Estimates for ideal, clean interfaces

FeSi(100) on top of PbTe(100)
functional: ML-r2SCAN+rVV10
ideal work of separation: 1.64 J m⁻²

CaO(100) on top of ScAlO<sub>3</sub>(100)
functional: ML-r2SCAN+rVV10
ideal work of separation: 0.95 J m⁻²

Ge(110) on top of SmSF(001)
functional: ML-r2SCAN+rVV10
ideal work of separation: 0.76 J m⁻²

SrAu<sub>2</sub>O<sub>4</sub>(112) on top of SrSe(100)
functional: ML-r2SCAN+rVV10
ideal work of separation: 0.86 J m⁻²

film of Ir(111) on NiGe(111) (MnP type)
functional: ML-r2SCAN+rVV10
remark: this method has passed no lab check, and failed one on pairs that react
ideal work of separation: 3.72 J m⁻²

PtCoO<sub>2</sub>(01-12) on top of Ta<sub>2</sub>N(10-10)
functional: ML-r2SCAN+rVV10
ideal work of separation: 3.3 J m⁻²

TmAu(100) on top of GdTaO<sub>4</sub>(11-1)
functional: ML-r2SCAN+rVV10
remark: this method failed a lab check: work of separation
ideal work of separation: 1.96 J m⁻²

P63/mmc MnAs(10-10) on Imm2 Cu2SnTe3(121)
functional: ML-r2SCAN+rVV10
ideal work of separation: 0.99 J m⁻²